Compound, Symmetry, System, Theory, Remark, Result
scheelite-structured BaWO4(101) covered by Nb(110), -, -, ML-r²SCAN+rVV10, this method failed a lab check, equilibrium contact angle 132 degrees
cubic Ag3VS4, #215, "vanadium self-interstitial, defect formation energy minimized over growth conditions", ML-r²SCAN with HSE06 band edges, further charges may be stable, "E_f(q = +2, EF = E_VBM) 1.88 eV"
trigonal Al9Co2Cu5Pd10, #164, -, ML-DFT (r2SCAN), -, unscreened intraband plasma energy 4.75 eV
monoclinic ZnGa2TeO6, #15, -, ML-DFT (r2SCAN), -, elastic constant C33 217 GPa
tetragonal La2Ni4Ga3Ge, #115, -, ML-DFT (r2SCAN), -, interband part of Im ε(ω) at a photon energy of 1 eV 35.0
orthorhombic La3Pd2Si7, #65, -, ML-DFT (r2SCAN), -, lowest principal unscreened plasma frequency 2.24 eV
tetragonal AlRuGa2, #123, -, ML-DFT (r2SCAN), -, energy of cohesion 4.21 eV/atom
tetragonal LaMgP2, #123, -, ML-DFT (r2SCAN), -, C_abs/V of a small sphere in water (700–1350 nm) 10.8 μm²/μm³
cubic MgGaNiZn, #216, -, ML-DFT (r2SCAN), -, interband part of Im ε(ω) at a photon energy of 1.25 eV 7.2
monoclinic SrYCuO3, #11, -, ML-r²SCAN+SOC, -, SOC-induced conduction-band spin splitting 0.0 meV
orthorhombic TiAgSb, #63, -, ML-DFT (r2SCAN), -, unscreened intraband plasma energy 2.64 eV
RbTbS2(10-14) (R-3m) on an InSe(0001) (P63/mmc) substrate, -, -, ML-r²SCAN+rVV10, -, shortest film–substrate distance 3.44 Å
SiVO4, Cmmm, at 300 K, ML-r²SCAN+U, -, lattice thermal conductivity at a crystallite size of 100 nm 21.6 W m⁻¹ K⁻¹
non-crystalline Zn0.33In0.29La0.27Si0.11O1.39, -, -, ML-r²SCAN+rVV10, a learned potential made the glass, average cation CN 5.24
Ba4Si3N2, P21/m, -, ML-r²SCAN+rVV10, -, energy of cohesion 4.42 eV/atom
trigonal Sr2Cu3AlGe4, #156, -, ML-DFT (r2SCAN), -, reflectivity at the dip 38.6 %